Estimated by a model fitted to DFT

surrogate DFT-HSE06 predicts that the F_O–Zn_Zr complex in ordered Hf₀.₅Zr₀.₅O₂ [Pc] (alloy in an ordered configuration) has a pairing energy for Fermi energy at mid-gap (positive if bound) of 0.84 eV.
estimated DFT-HSE06 predicts that the Ba_Zr–Niᵢ complex in monoclinic ZrO₂ has a pairing energy for Ba_Zr[0] + Niᵢ[2+] -> (Ba_Zr-Niᵢ)[2+] (positive if bound) of 0.53 eV.
estimated DFT-HSE06 predicts that As on In's site next to Li on Zn's site in InGaZnO4 [P2/m] (an ordered alloy) has a pairing energy for As_In[2+] + Li_Zn[-] -> (As_In-Li_Zn)[+] (positive if bound) of 0.78 eV.
estimated DFT-HSE06 gives the In_Ga–Hᵢ complex in GaP a pairing energy for Fermi energy at the conduction band edge (positive if bound) of 0.09 eV.
ML-predicted DFT-r2SCAN gives interstitial vanadium diffusion in 4H-SiC (q=+2) a migration barrier of 3.13 eV.
estimated DFT-HSE06 predicts that the Mg_Si–Te_O complex in α-quartz SiO₂ has a pairing energy for Mg_Si[2-] + Te_O[0] -> (Mg_Si-Te_O)[2-] (positive if bound) of 0.84 eV.
surrogate DFT-HSE06 predicts that the Be_Ge–Cᵢ complex in rutile GeO₂ has a pairing energy for Be_Ge[2-] + Cᵢ[2+] -> (Be_Ge-Cᵢ)[0] (positive if bound) of 3.67 eV.
surrogate DFT-HSE06 gives Lu on Mo's site next to Si on Mo's site in 2H-MoS2 [P63/mmc] a pairing energy for Lu_Mo[-] + Si_Mo[-] -> (Lu_Mo-Si_Mo)[2-] (positive if bound) of -0.01 eV.
ML-predicted DFT-HSE06 predicts that the Si_Sn–Zr_Sn complex in romarchite (SnO) has a pairing energy for Si_Sn[0] + Zr_Sn[0] -> (Si_Sn-Zr_Sn)[0] (positive if bound) of 0.09 eV.
ML-estimated DFT-HSE06 predicts that the Ca_Ga–Y_Ga complex in GaN has a pairing energy for Ca_Ga[+] + Y_Ga[0] -> (Ca_Ga-Y_Ga)[+] (positive if bound) of 0.07 eV.
surrogate DFT-HSE06 predicts that the As_Mg–V_Mg complex in MgO (remark: shallow levels aren't counted) has a charge-state transition level (+/0) referenced to the VBM of 2.98 eV.
estimated DFT-HSE06 gives Ag on Si's site next to C on N's site in β-Si3N4 [P63/m] (remark: shallow levels aren't counted) a charge-state transition level (2-/3-) referenced to the VBM of 3.92 eV.
estimated DFT-HSE06 gives the Mn_Al–Niᵢ complex in AlN a pairing energy for Mn_Al[-] + Niᵢ[+] -> (Mn_Al-Niᵢ)[0] (positive if bound) of 1.3 eV.
estimated DFT-HSE06 predicts that In migration by the interstitial mechanism in ZnTe [F-43m] (zinc-blende, charge +3) has a migration barrier of 1.26 eV.
surrogate DFT-HSE06 gives the V_As–Liᵢ complex in GaAs (remark: shallow levels aren't counted) a charge-state transition level (2+/0) referenced to the VBM of 0.52 eV.
estimated DFT-HSE06 gives the B_C–Mnᵢ complex in C [Fd3̄m] a pairing energy for Fermi energy at the conduction band edge (positive if bound) of 0.23 eV.